Surrogate-model predictions

Calculations on Ge atom at an interstitial site carrying total charge +2 in bixbyite In2O3 with estimated r2SCAN yield a diffusion barrier of 1.23 eV.
Calculations on W on Zn's site next to interstitial Cu in zinc-blende ZnS with ML-estimated HSE06 yield a fixed-charge binding energy for W_Zn(+1) + Cu_i(+1) → W_Zn–Cu_i(+2) of -0.09 eV.
Calculations on mobile interstitial N in charge state +3 in HfO2 (polar orthorhombic) with estimated r2SCAN yield a migration barrier of 0.93 eV.
Calculations on the complex formed by a missing arsenic atom and a vanadium interstitial in zinc-blende GaAs with estimated hybrid DFT (HSE06) yield a binding energy (positive if they attract) (v_As(-1) + vanadium_i(+1) → v_As–vanadium_i(0)) of 1.69 eV.
Calculations on the Na_Ga-V_N complex in wurtzite GaN with ML-estimated HSE06 (remark: shallow levels aren't counted) yield a location of ε(+1/-1) above the valence band edge of 1.31 eV.
Calculations on interstitial Ga carrying total charge +3 in AlAs (zinc-blende) with ML-estimated r2SCAN yield a migration barrier of 1.37 eV.
Calculations on a complex of B at a Si site and a S_Si substitution in diamond cubic Si [Fd-3m] with estimated HSE06 yield a binding energy (positive if they attract) (B_Si(-1) + S_Si(+1) → B_Si–S_Si(0)) of 0.5 eV.
Calculations on a single Fe atom replacing Al immediately neighbouring As on the N sublattice in wurtzite AlN [P63mc] with surrogate HSE06 yield an energy gain upon As_N(+2) + Fe_Al(+1) → As_N–Fe_Al(+3) of 1.21 eV.
Calculations on Cl replacing a C atom next to Cl replacing a C atom in 4H-SiC with ML-estimated HSE06 yield a binding energy, neutral complex from neutral partners of 1.17 eV.
With estimated HSE06, we obtain for an extra Li atom between lattice sites next to Te on the O sublattice in beta-Ga2O3 [C2/m] (remark: shallow levels aren't counted) a transition level above valence band (+5/+3) of 0.61 eV.
With ML-estimated HSE06, we obtain for one Zr atom in place of a host Ga atom with a single Zn vacancy as its nearest neighbour in crystalline InGaZnO4, with Ga and Zn ordered in rows an energy gain upon Zr_Ga(+1) + v_Zn(0) → Zr_Ga–v_Zn(+1) of 0.33 eV.
With ML-estimated HSE06, we obtain for the N_O-Ti_Si pair in HfSiO4 [I41/amd] an energy released by the reaction N_O(-1) + Ti_Si(-2) → N_O–Ti_Si(-3) of -1.11 eV.
With ML-estimated r2SCAN, we obtain for Ti in interstitial configuration, q = 0 in zinc-blende ZnSe a migration energy of 1.14 eV.
With estimated HSE06, we obtain for an extra K atom between lattice sites paired with Cl on the O sublattice at nearest-neighbour distance in zincite (ZnO) a binding energy for all-neutral constituents of -0.46 eV.
With estimated HSE06, we obtain for interstitial Ru diffusion in Al2O3 [R-3c] (corundum, charge +4) a migration barrier of 4.52 eV.
With surrogate HSE06, we obtain for the Si_Zr–V_Zr complex, q = -4 in tetragonal ZrO2 a rate-limiting migration barrier of 3.27 eV.
Calculations on Ta at a site normally held by Ce in the first coordination shell of a single Si atom replacing Ce in ceria (CeO2) with ML-HSE06 yield a binding energy (positive if they attract) (Si_Ce(+1) + Ta_Ce(+2) → Si_Ce–Ta_Ce(+3)) of 0.32 eV.
Calculations on one As atom in place of a host Si atom and P at a site normally held by O side by side in α-quartz SiO2 with estimated HSE06 (remark: shallow levels aren't counted) yield a ε(0/-2) above the valence band maximum of 5.93 eV.
With estimated r2SCAN, we obtain for interstitial Mo atoms carrying total charge +4 in GaP (zinc-blende) an energy barrier for diffusion (excluding formation) of 1.98 eV.
Calculations on the nearest-neighbour pair of interstitial Na and Li at a site normally held by Si in β-Si3N4 with ML-estimated HSE06 yield a defect-pair binding energy for Li_Si(-1) + Na_i(+1) → Li_Si–Na_i(0) of 1.56 eV.
With ML-HSE06, we obtain for substitutional Zn on the Si sublattice paired with the Si vacancy in zinc-blende SiGe [F-43m] (an ordered alloy) a binding energy (attraction positive) for Zn_Si(-1) + v_Si(0) → Zn_Si–v_Si(-1) of 0.62 eV.
With estimated r2SCAN, we obtain for La(Cu) diffusing via V(Cu) in fcc Cu a migration barrier of 1.26 eV.
Calculations on a single Zr vacancy directly beside substitutional Cd on the Hf site in HfZrO4 [Pc] (an ordered alloy) with surrogate HSE06 (remark: shallow levels aren't counted) yield a -2/-3 level relative to the VBM of 1.98 eV.
Calculations on the first-neighbour pair formed by a single Se interstitial and Ga at a site normally held by W in 2H-WSe2 [P63/mmc] with estimated HSE06 yield a binding energy of the complex formed via Ga_W(-1) + Se_i(0) → Ga_W–Se_i(-1) of 0.21 eV.